Surrogate-model predictions

ML-r²SCAN+rVV10 gives a film of hexagonal CaAgAs(101̄0) on cubic GeTe(111) a work of separation of 1.2 J/m².

ML-r²SCAN+rVV10 predicts that Pnma Cr3C2(001) on P63/mmc Ru(0001) has a work of separation of 5.3 J/m².